Q: What does ML-r2SCAN give for SrCaTa2F14 in P21/m (at 300 K)?
A: The median lifetime (heat carriers) is 2.36 ps.

Q: What does ML-r2SCAN give for ScAlTeO6 in P-31c (at 300 K)?
A: The median lifetime (heat carriers) is 12.4 ps.

Q: What does ML-r2SCAN+rVV10 give for ScBiSe3 in R3m (for T = 300 K)?
A: The median lifetime (heat carriers) is 23.6 ps.

Q: What does ML-r2SCAN give for IrAsSe in Pca21 (for T = 300 K)?
A: The median lifetime (heat carriers) is 37.3 ps.

Q: What does ML-r2SCAN give for Be2Te3O8 in C2/c (for T = 300 K)?
A: The median lifetime (heat carriers) is 16.0 ps.

Q: What does ML-r2SCAN+rVV10 give for CsKS in Pnma (at 300 K)?
A: The median lifetime (heat carriers) is 7.3 ps.

Task: estimate the ML-r2SCAN result for CuZr2O5 in P21 (for T = 300 K).
Answer: median lifetime (heat carriers) 7.7 ps

Task: estimate the ML-r2SCAN result for Na3LiWO5 in P-1 (for T = 300 K).
Answer: median lifetime (heat carriers) 6.3 ps

Q: What does ML-r2SCAN+U give for MgTiTeO6 in P-1 (for T = 300 K)?
A: The median lifetime (heat carriers) is 8.3 ps.

Task: estimate the ML-r2SCAN result for LaGa3(BO3)4 in R32 (for T = 300 K).
Answer: median lifetime (heat carriers) 4.7 ps

Q: What does ML-r2SCAN give for Sn4Se7 in C2 (for T = 300 K)?
A: The median lifetime (heat carriers) is 6.9 ps.

Q: What does ML-r2SCAN give for Ba3Si4P6 in P21/m (at 300 K)?
A: The median lifetime (heat carriers) is 4.4 ps.

Task: estimate the ML-r2SCAN+rVV10 result for BaBiBSe4 in P21/m (for T = 300 K).
Answer: median lifetime (heat carriers) 4.8 ps

Q: What does ML-r2SCAN give for YTmO3 in P622 (at 300 K)?
A: The median lifetime (heat carriers) is 24.9 ps.

Q: What does ML-r2SCAN give for ScInSiN3 in P21 (for T = 300 K)?
A: The median lifetime (heat carriers) is 38.4 ps.

Q: What does ML-r2SCAN+rVV10 give for Mg4VS5 in I4/m (for T = 300 K)?
A: The median lifetime (heat carriers) is 13.4 ps.